Surrogate-model predictions

Compound	Symmetry	System	Functional	Binding energy (positive if they attract) (W_Hf(+2) + Y_Hf(-1) → W_Hf–Y_Hf(+1)) [eV]
HfO2	Pca21	W on Hf's site next to Y on Hf's site	ML-predicted HSE06 hybrid DFT	0.48